Machine-learning estimates, not calculations

With ML-estimated r2SCAN+rVV10, we obtain for tetragonal BaSrTi<sub>2</sub>O<sub>6</sub>(110) [perovskite (100)] grown on perovskite CaSnO<sub>3</sub>(010) a work of separation of 2.96 J/m².

With ML-estimated r2SCAN+rVV10, we obtain for the MnP-structured NiGe(210)/Ga(010) interface (remark: this method has passed no lab check, and failed one on pairs that react) a work of separation of 1.89 J/m².